Estimated by a model fitted to DFT

Within estimated r²SCAN+rVV10, PaN (100) [Fm$\bar{3}$m]/YB$_2$ (10$\bar{1}$1) [P6/mmm] is found to have an interfacial work of separation of 1.84 J/m2.
Cmcm ScGe(001) on P4/mmm FePt(100) was studied in estimated r²SCAN+rVV10, where its interfacial work of separation equals 3.64 J/m2.
Within estimated r²SCAN+rVV10, P63/mcm Zr5Al3C(10-10) on Pm-3m YB6(110) is found to have an interfacial work of separation of 3.36 J/m2.
Within estimated r²SCAN+rVV10, Ni$_3$N (0001) [P6$_3$22]/W (110) [Im$\bar{3}$m] is found to have an interfacial work of separation of 5.67 J/m2.
Within estimated r²SCAN+rVV10, Si$_3$Ge (112) [P$\bar{4}$m2] [diamond structure (110)]/KBr (110) [Fm$\bar{3}$m] is found to have an interfacial work of separation of 0.38 J/m2.
Within estimated r²SCAN+rVV10, the TiSi-terminated Ti$_5$Si$_3$ (10$\bar{1}$1)/Sr (111) interface (remark: this method has passed no lab check, and failed one on pairs that react) is found to have an interfacial work of separation of 1.76 J/m2.
TaSi$_2$ (0001) [P6$_4$22]/Pt$_3$Si (11$\bar{1}$) [C2/m] was studied in estimated r²SCAN+rVV10, where its interfacial work of separation equals 4.12 J/m2.
WO$_3$ (001) [P4/nmm]/Rh$_2$O$_3$ (100) [Pbcn] was studied in estimated r²SCAN+rVV10, where its interfacial work of separation equals 1.06 J/m2.